Surrogate-model predictions

| crystal | functional | remark | result |
|---|---|---|---|
| rhombohedral MgB$_9$N (0001) covered by rhombohedral Cs$_2$O (0001) | ML-r2SCAN+rVV10 | - | separation work 0.4 J/m2 |
| P63/mmc Tc(0001) on I41/amd Sn(100) | ML-r2SCAN+rVV10 | - | separation work 2.9 J/m2 |
| P-421c Pd4S(001) on P-4m2 AlGaAs2(001) [zincblende (100)] | ML-r2SCAN+rVV10 | this method failed a lab check: work of separation | separation work 2.4 J/m2 |
| thortveitite-type Lu$_2$Si$_2$O$_7$ (110) covered by D03 Fe$_3$Si (111) | ML-r2SCAN+rVV10 | this method failed a lab check: work of separation | separation work 1.8 J/m2 |
| cubic Rb$_2$O (111) covered by cubic ScPd$_3$ (111) | ML-r2SCAN+rVV10 | this method failed a lab check: work of separation | separation work 0.6 J/m2 |
| trigonal Ta$_2$C (01-11) covered by cubic AcH$_2$ (111) | ML-r2SCAN+rVV10 | - | separation work 1.9 J/m2 |
| rhombohedral Cs$_2$O (0001) covered by cubic ScPt$_3$ (111) | ML-r2SCAN+rVV10 | this method failed a lab check: work of separation | separation work 0.7 J/m2 |
| P-6m2 WN(10-10) on P63/mmc ScTe(10-11) | ML-r2SCAN+rVV10 | - | separation work 2 J/m2 |
| cubic ScSb (100) covered by hexagonal WB$_2$ (0001) | ML-r2SCAN+rVV10 | - | separation work 2.9 J/m2 |
| tetragonal Sn (110) covered by TaN (10-11) (P-6m2) | ML-r2SCAN+rVV10 | - | separation work 2.8 J/m2 |
| AgMg(110) on Mo-ended Mo3Si(110) (A15 structure) | ML-r2SCAN+rVV10 | this method has passed no lab check, and failed one on pairs that react | ideal work of separation (W$_{sep}$) 2.7 J/m2 |
| Im-3m Ta(110) on P63/mmc BaNiO3(10-10) | ML-r2SCAN+rVV10 | this method failed a lab check: work of separation | separation work 2.6 J/m2 |
| cubic InP (110) covered by orthorhombic Pd$_7$Se$_4$ (010) | ML-r2SCAN+rVV10 | this method failed a lab check: work of separation | separation work 1.5 J/m2 |
| Pmmn Ag3Sn(001) on Fm-3m KBr(100) | ML-r2SCAN+rVV10 | this method failed a lab check: work of separation | separation work 0.3 J/m2 |
| D03 LaMg$_3$ (110) covered by hcp Tl (10-10) | ML-r2SCAN+rVV10 | - | separation work 1.4 J/m2 |
| C2/m Ga2O3(100) on P42/mnm GeO2(110) | ML-r2SCAN+rVV10 | - | separation work 0.7 J/m2 |
| cubic V$_3$Si (100) covered by TaN (10-11) (P-62m) | ML-r2SCAN+rVV10 | - | separation work 4 J/m2 |
| Fm-3m YH2(111) on Cmcm Ca3VN3(010) | ML-r2SCAN+rVV10 | this method failed a lab check: work of separation | separation work 0.9 J/m2 |
| Nb (110)/fluorite-type CdF$_2$ (111) interface | ML-r2SCAN+rVV10 | this method failed a lab check: a work of adhesion's change between two substrates | ideal work of separation (W$_{sep}$) 2 J/m2 |
| P42/mnm IrO2(100) on Pm-3m TmIn3(110) | ML-r2SCAN+rVV10 | - | separation work 3.9 J/m2 |
| cubic ZnS (110) covered by zinc-blende ZnTe (110) | ML-r2SCAN+rVV10 | - | separation work 0.2 J/m2 |
| marcasite-type NiSb$_2$ (110) covered by pyrite-type CuS$_2$ (110) | ML-r2SCAN+rVV10 | - | separation work 1.3 J/m2 |
| orthorhombic SiS$_2$ (110) covered by tetragonal KAlF$_4$ (001) | ML-r2SCAN+rVV10 | - | separation work 0.1 J/m2 |
| orthorhombic GeS (100) covered by CsCl-type NdCd (100) | ML-r2SCAN+rVV10 | this method failed a lab check: work of separation | separation work 2.4 J/m2 |
| rhombohedral AlF$_3$ (11-20) covered by cubic SrCl$_2$ (110) | ML-r2SCAN+rVV10 | - | separation work 0.7 J/m2 |
| Fm-3m Ir(100) on P-3m1 Ta2C(10-10) | ML-r2SCAN+rVV10 | - | separation work 7.4 J/m2 |
| perovskite Ti$_3$AlN (110) covered by Chevrel-phase Mo$_3$Te$_4$ (01-12) | ML-r2SCAN+rVV10 | - | separation work 2.4 J/m2 |
| Au (001)/fluorite-type ThO$_2$ (111) interface | ML-r2SCAN+rVV10 | this method failed a lab check: a work of adhesion's change between two substrates | ideal work of separation (W$_{sep}$) 0.8 J/m2 |
| Cmcm CrB(111) on I4/mmm MoSi2(001) | ML-r2SCAN+rVV10 | - | separation work 3.5 J/m2 |
| Fd-3m MgCu2(110) on Im-3m Li(110) | ML-r2SCAN+rVV10 | - | separation work 2.1 J/m2 |
| P-3m1 PtTe2(0001) on Fd-3m LaMg2(111) | ML-r2SCAN+rVV10 | - | separation work 1.6 J/m2 |
| trigonal CaMg$_2$As$_2$ (0001) covered by C15 MgCu$_2$ (111) | ML-r2SCAN+rVV10 | this method failed a lab check: work of separation | separation work 1.4 J/m2 |